Estimates, from a fitted model

# ML-estimated coefficient of thermal expansion [10⁻⁶/K]; ML-estimated Debye temperature [K]; ML-estimated room-temperature thermal conductivity [W/mK]
Ga3H3O14Ta2Zn3 8.0, 443, 2.57
Mn0.77Zn0.23O 10.2, 476, 6.1
orthorhombic perovskite GaO3Yb 9.2, 493, 5.1
Nd2Si1.94Fe0.06O7 8.6, 466, 2.06
In2N6Si3 4.5, 595, 14.9
Cd2Cu2O7 10.0, 357, 4.25
La5O8 14.4, 337, 3.71
Fe2N0.5724O0.0636C0.204 15.3, 431, 4.94
As2Ca 15.4, 288, 2.04
CoFeTeO6 7.0, 557, 9.2
Fe2O5Si 8.1, 602, 7.5
EuMoClO4 11.5, 282, 3.17
Ga0.32Al1.68O3 (Pna21) 6.6, 813, 6.1
DyNiP 11.8, 348, 14.7
InP2Ti6 10.8, 417, 9.0
orthorhombic As3InSr3 (Pnma) 14.6, 241, 1.21